Task: estimate the ML-r²SCAN+rVV10 result for Dy4 Hg1 Se2 (space group P-31m, no. 162).
Answer: resistivity–mean free path product (ρλ) 26.5 ×10⁻¹⁶ Ω m²

Task: estimate the ML-r2SCAN result for B1 P4 Si10 (space group R-3m, no. 166).
Answer: imaginary part of the dielectric constant due to interband transitions at 1.25 eV 1.58